Neural-network predictions:

ML-r2SCAN run on LaRhIrSi2 [I-4m2] finished: shear elastic modulus = 91 GPa
ML-r²SCAN with HSE06 band edges run on Pd5In3/CdSe(0001) Schottky contact (remark: this method failed a lab check) finished: ΦBn = -0.01 eV
ML-r²SCAN+rVV10 run on bismuth scandium selenide BiSc6Se5 [No. 12], (001) face finished: electron work function = 3.73 eV
ML-r2SCAN run on a-SiO2/(Ba,Tc)Ox/a-HfO2 (Ba:Tc = 50:50 in the interlayer) (remark: a learned potential made the glass; this method failed a lab check; the HfO2 is largely crystalline) finished: Vt shift = -0.876 V
ML-r²SCAN+rVV10 run on Bi [No. 166], isolated Ta impurity finished: solution enthalpy referenced to the pure solute element = 3.18 eV
ML-HSE06 run on amorphous Ga73La16Al11 oxide (remark: a learned potential made the glass) finished: estimated band gap (tail states included) = 4.52 eV
ML-r2SCAN run on ZrTeO5 [No. 14] finished: formation energy = -2.14 eV/atom
ML-HSE06+SOC run on InxGa1−xAs (x = 0.4375)/InxAl1−xAs (x = 0.625), coherently strained to (001)-oriented GaAs (remark: this method failed a lab check) finished: valence band offset ΔEv (positive if lower in In0.625Al0.375As) = 0.14 eV
ML-r²SCAN+D3 run on amorphous GaGeTeS (atomic ratio Ga:Ge:Te:S = 7:31:2:60) (remark: a learned potential made the glass) finished: formation energy = -0.32 eV/atom
ML-HSE06 run on La6Co2Rh [P-31m] finished: estimated electronic band gap = 0.00 eV
ML-r²SCAN+U run on PbW2O6 [Pbcn] finished: formation energy = -2.00 eV/atom
ML-r2SCAN run on Nb2MoCo intermetallic [No. 123] finished: shear elastic modulus = 79 GPa